Estimated by a model fitted to DFT

1. diamond cubic Si, As on the Si site next to Co on the Si site: surrogate HSE06 binding energy (positive if they attract) (As_Si(+1) + Co_Si(0) → As_Si–Co_Si(+1)) 0.34 eV
2. monoclinic ZrO2, Fe(Zr) diffusing via V(Zr) carrying total charge 0: surrogate r2SCAN long-range migration barrier 2.87 eV
3. 3C-SiC, nearest-neighbor pair of a V_Si vacancy and Sb on the C site: estimated HSE06 (remark: shallow levels aren't counted) (+1/0) level measured from the valence band maximum 0.54 eV
4. orthorhombic Si2N2O, interstitially diffusing Mn with charge +3: ML-estimated r2SCAN migration barrier 0.62 eV
5. Ge (Fd-3m), Ru_Ge with a neighbouring V_Ge in charge state +1, diamond-cubic: ML-estimated r2SCAN hopping barrier for long-range diffusion 1.34 eV
6. alpha-Al2O3 (R-3c), P substituting for Al next to an extra, interstitial H atom: surrogate HSE06 binding energy (positive if they attract) (P_Al(-2) + H_i(-1) → P_Al–H_i(-3)) 1.25 eV
7. monoclinic HfO2, Co at an interstitial site paired with substitutional S on the O site at nearest-neighbour distance: ML-HSE06 charge-conserving binding energy for S_O(+2) + Co_i(+2) → S_O–Co_i(+4) -0.54 eV
8. α-quartz SiO2, complex of Ga at a site normally held by Si and the I_O substitutional defect at nearest-neighbour separation: ML-predicted HSE06 (remark: shallow levels aren't counted) transition level above valence band (+1/0) 1.96 eV
9. GeO2 (P42/mnm), interstitial B [+3], rutile: surrogate r2SCAN migration barrier 1.04 eV
10. wurtzite GaN, vacancy of N next to interstitial O: surrogate HSE06 binding energy (Fermi level at mid-gap) 1.78 eV
11. fluorite CaF2, vacancy left by a missing F atom paired with a single Ni atom replacing Ca at nearest-neighbour distance: ML-HSE06 binding energy of the complex formed via Ni_Ca(-2) + v_F(0) → Ni_Ca–v_F(-2) 0.95 eV
12. cubic diamond (C), boron in place of one carbon atom paired with a H_i interstitial: ML-HSE06 (remark: shallow levels aren't counted) location of ε(0/-1) above the valence band edge 3.82 eV
13. rutile SnO2, 1NN complex of one Ca atom in place of a host Sn atom with the Cl-on-O substitution: estimated HSE06 binding energy (positive if they attract) (Ca_Sn(0) + Cl_O(+1) → Ca_Sn–Cl_O(+1)) 1.22 eV
14. wurtzite AlN, extra, interstitial Al atom beside substitutional C on the N sublattice: ML-predicted HSE06 neutral complex dissociation energy 4.99 eV
15. β-Ga2O3, nearest-neighbor pair of a P atom occupying an O site and Cl in place of one O atom: ML-HSE06 (remark: shallow levels aren't counted) ε(+2/0) referenced to the valence band edge 2.28 eV
16. wurtzite ZnO, single O vacancy and one Ag atom in place of a host Zn atom on neighbouring sites: estimated HSE06 neutral binding energy 1.59 eV
17. HfZrO4 (Pc), Cu occupying one Hf site directly beside Lu on the Zr sublattice, an ordered alloy: estimated HSE06 binding energy associated with Cu_Hf(0) + Lu_Zr(-1) → Cu_Hf–Lu_Zr(-1) 0.65 eV
18. cubic Y2O3 (Ia-3), Al on Y's site next to Fe on Y's site: ML-HSE06 (remark: shallow levels aren't counted) -1/-2 level relative to the VBM 5.32 eV
19. InGaZnO4 (P2/m), interstitial Ga in the first coordination shell of the Sn-on-Zn substitution, an ordered alloy: ML-estimated HSE06 binding energy for Sn_Zn(+2) + Ga_i(+1) → Sn_Zn–Ga_i(+3) -0.81 eV